Learned estimates of DFT results for possibly hypothetical materials (not simulated directly)

Q: What does ML-r²SCAN give for monoclinic Li4AuMoO6 [C2, monoclinic]?
A: The m*_DOS (electrons) is 6 m0.

Q: What does ML-r2SCAN+U give for triclinic Ca2La2YScW2O12 [P1, triclinic]?
A: The predicted smallest direct band-gap energy Eg,dir is 1.9 eV.

Q: What does ML-r2SCAN+rVV10 shifted to the HSE06 gap give for trigonal ordered Ge0.5Si0.5As0.5P0.5 [P3m1, trigonal]?
A: The linear absorption coefficient (direct transitions, 589 nm) is 0 per μm.

Q: What does ML-r2SCAN+rVV10 give for rhombohedral Tl3Co3NpS8 [R-3m, rhombohedral]?
A: The hole effective mass mh* in the (001) plane is 1.6 m0.

Task: estimate the ML-r²SCAN result for tetragonal Sr2CaBN3 [P4/mmm, tetragonal].
Answer: IR intensity summed over all modes 6780 km/mol

Task: estimate the ML-r2SCAN+rVV10 result for a film of Nb(110) on Y2Si2O7(110) (remark: this method failed a lab check).
Answer: Young–Dupré contact angle 116 degrees

Q: What does ML-r2SCAN+U give for the (0001) surface of CoAs2O6 [P-31m]?
A: The predicted Eg(surface) is 2.9 eV.

Task: estimate the ML-r²SCAN result for NdCoCu [Cmmm].
Answer: Debye temperature (ΘD) 238 K

Q: What does ML-r2SCAN+U give for orthorhombic Hf4Ta4AlRh3O24 [I222, orthorhombic] (T = 300 K)?
A: The phonon thermal conductivity for a grain size of 100 nm is 3.3 W m⁻¹ K⁻¹.

Task: estimate the ML-r²SCAN result for ScCaMn2Al2C [Cm].
Answer: Curie–Weiss temperature -375 K

Task: estimate the ML-r²SCAN result for orthorhombic CaPtAu [Imma, orthorhombic].
Answer: mean interband ε″ (800–2500 nm) 41

Q: What does ML-r²SCAN give for tetragonal CaFe11Co8Rh [I4_1/amd, tetragonal]?
A: The interband contribution to ε2 at 0.5 eV is 74.

Task: estimate the ML-r²SCAN result for triclinic BaAg2VSeLa3 [P1, triclinic].
Answer: C11 64 GPa

Q: What does ML-r2SCAN+rVV10 with HSE06 band edges give for Er on As's site in LaAs2 [P21/c] (in the growth that favours it most) (remark: further charges may be stable)?
A: The E_form at the VBM (q = +1) is 2.5 eV.

Task: estimate the ML-r2SCAN shifted to the HSE06 gap result for orthorhombic Rb2CeTmCuO5 [C222_1, orthorhombic].
Answer: long-wavelength refractive index 1.9

Q: What does ML-r2SCAN+rVV10 give for a V_Al^0 center in monoclinic Al(TeO3)Cl [P2_1/c, monoclinic] (Al-rich conditions)?
A: The Δμ_tot is 1.0 μB.